ML estimates for possibly hypothetical materials (not simulated directly).

ML-HSE06 with spin–orbit coupling run on In₀.₆₂₅Ga₀.₃₇₅As₀.₆₈₇₅P₀.₃₁₂₅/Al₀.₅Ga₀.₅As₀.₃₇₅Sb₀.₆₂₅ heterostructure on a (001) InP substrate (remark: this method failed a lab check) finished: conduction band step from In₀.₆₂₅Ga₀.₃₇₅As₀.₆₈₇₅P₀.₃₁₂₅ to Al₀.₅Ga₀.₅As₀.₃₇₅Sb₀.₆₂₅ = 0.94 eV